# Machine-learning estimates for real and hypothetical materials (not first-principles results)

According to ML-r2SCAN+U+rVV10, monoclinic K2Mn3F8 (C2/m) (remark: without LO-TO splitting) has a highest Γ-point phonon frequency of 413 1/cm.